These calculated values have been blurred a little, so none is exact.

This section concerns Ga on Al's site next to Y on Al's site in alpha-Al2O3 (R-3c), whose (+1/0) donor level above the valence band in approximate HSE06 is -0.26 eV.
For Si diffusing interstitially in wurtzite ZnO (+4 charge state), approximate r2SCAN gives the migration barrier within the (0 0 1) plane as 2.30 eV.
Going by approximate HSE06 + SOC, the conduction-band edge of In0.25Al0.125Ga0.625P above that of AlAs for the aluminum arsenide/In0.25Al0.125Ga0.625P heterojunction (substrate: AlAs0.8125P0.1875(001)) should be about 0.14 eV.
In this work, the conduction-band edge of ZnTiO3 above that of GeSe for R-3 ZnTiO3(0001) on Pnma GeSe(100) at the approximate r²SCAN+rVV10 with HSE06 band edges level is about 0.97 eV.
Density functional theory with approximate r2SCAN puts the (-1/-2) double acceptor level above the valence band for the Mg_Hf-Ta_Hf associate in ferroelectric orthorhombic HfO2 at about 4.60 eV.
With approximate r2SCAN, the impurity energy on the gallium sublattice in the fifth atomic plane of GaN, referenced to the principal interfacial site for the Mg-on-Al or Mg-on-Ga substitutional defect at the interface of AlN on (0001) GaN (at a coverage of 2.85 × 10¹⁴ atoms cm⁻²) is about 0.0 eV.
The approximate r2SCAN data give the segregation energy per defect for a (20-21) grain boundary in Ru with C in hole 2 as -0.90 eV.
What does approximate HSE06 give for the migration barrier in all three dimensions of vacancy-mediated S diffusion on the O sublattice in zircon-type HfSiO4 (+2 charge state)? about 2.77 eV.
According to approximate r2SCAN, the interstitial site energy in the bulk-like region of Ge, referenced to the main interfacial site for the GaAs/Ge(001) interface containing Cu interstitials (at a coverage of 1.55 × 10¹⁴ atoms cm⁻²) (remark: another sort of site lies lower) equals 0.13 eV.
For the valence-band edge of GeBi2Te4 above that of YOBr of an yttrium oxybromide/GeBi2Te4 van der Waals heterostructure (remark: this method failed a lab check: barrier for holes), approximate r²SCAN+rVV10 with HSE06 band edges yields about 2.85 eV.
